Approximate values: calculated results with some random noise added.

What does approximate r2SCAN give for the (2−/0) transition level above the valence band of the Si–Sr complex (Si$_\text{Hf}$–Sr$_\text{Hf}$) in monoclinic HfO$_{2}$ (P2$_{1}$/c) (remark: the host may rearrange around Si_Hf–Sr_Hf(0))? 0.28 eV.
With exchange and correlation described by approximate r2SCAN, the highest TS energy among impurity hops for diffusion of the C$_\text{O}$-Vac$_\text{O}$ complex in GeO$_{2}$ (P3$_{1}$21, α-quartz, q = 0, unpaired electrons: 2) is 2.20 eV.
For the (3−/2−) triple acceptor level below the conduction band of the B–Mg complex (B$_\text{C}$–Mg$_\text{Si}$) in 4H-SiC (remark: B_C–Mg_Si can rearrange into a lower defect), approximate HSE06 yields about 0.38 eV.
Next is Co$_\text{i}$ diffusion in BN (F$\bar{4}$3m, zinc-blende, q = 0, unpaired electrons: 1), where approximate HSE06 puts the E$_{mig}$ for 3D diffusion at about 1.0 eV.
The association energy (neutral pair from neutral constituents, positive = bound) for the P–P complex (P$_\text{Si}$–P$_\text{Si}$) in diamond cubic Si, according to approximate HSE06, is about 0.3 eV.
For ZnSiO$_{3}$(110) (C2/c)/V$_{2}$O$_{5}$(001) (P2$_{1}$/m), the approximate r2SCAN+rVV10 with HSE06 band edges band offset VBM(ZnSiO$_{3}$) − VBM(V$_{2}$O$_{5}$) is about 0.58 eV.
With exchange and correlation described by approximate HSE06, the (3−/2−) triple acceptor level below the conduction band for the Al–O complex (Al$_\text{C}$–O$_\text{C}$) in diamond (C) (remark: Al_C–O_C(-3) may not be converged; at or just beyond a band edge in HSE06) is -0.1 eV.
Result for F as an interstitial at the interface of In0.5Ga0.5As on InP(001) (1.43×10¹⁴ per cm²), approximate r2SCAN level, energy of an interstitial in bulk InP relative to the main interface site: 0.2 eV.
For the energy barrier for migration within the (0 0 1) plane for diffusion of the Si$_\text{Ga}$-Vac$_\text{Ga}$ complex in GaN (P6$_{3}$mc, wurtzite, q = -2), the approximate HSE06 value is about 3.75 eV.
In the case of Zr-site La in m-ZrO$_{2}$ (remark: the host may rearrange around La_Zr(+1); the host may rearrange around La_Zr(+2)), the (1+/2+) double donor level above the valence band from approximate PBE0 is about 0.9 eV.
For phosphorus replacing germanium or silicon at the interface of Si$_{0.5}$Ge$_{0.5}$ grown on (001)-oriented germanium (1.55×10¹⁴ per cm²) (remark: the alloy is an ordered stand-in), the energy on the substitutional site in the interior of Ge relative to the main interface site at the approximate HSE06 level of theory is 0.20 eV.
If you need the (1−/1+) transition level above the valence band for an interstitial H atom in alpha-SnO (remark: at or just beyond a band edge in HSE06), approximate r2SCAN gives about 0.35 eV.
If you need the energy barrier for migration within the (0 0 1) plane for Ni$_\text{i}$ diffusion in LiTaO$_{3}$ (R3c, rhombohedral, q = +2, unpaired electrons: 2), approximate r2SCAN gives about 1.78 eV.
Turning to the Ga–Te complex (Ga$_\text{Si}$–Te$_\text{Si}$) in diamond cubic Si (Fd$\bar{3}$m), the approximate r2SCAN (0/1+) donor level above the valence band amounts to about 0.4 eV.
Our approximate HSE06 estimate of the (3−/2−) triple acceptor level above the valence band for a N-vacancy complex (N$_\text{Ge}$–Vac$_\text{Ge}$) in diamond-cubic Ge is about 0.8 eV.
The intergranular segregation free energy that approximate r2SCAN assigns to phosphorus in cobalt at 400 K is -0.86 eV.
As for Ir on top of a-SiO$_{2}$ (remark: a learned potential made the glass), the unrelaxed interfacial separation energy per unit area with approximate r2SCAN comes out at about 0.64 J/m2.
This section concerns diffusion of the Sn$_\text{La}$-Vac$_\text{La}$ complex in La$_{2}$O$_{3}$ (P$\bar{3}$m1, hexagonal, q = -2), whose energy barrier for migration within the (0 0 1) plane in approximate HSE06 is 1.77 eV.
